Machine-learning estimates, not calculations

When Nb_Ag–V_Ag pair in fcc Ag is calculated with ML-predicted r2SCAN, the migration enthalpy is 0.65 eV.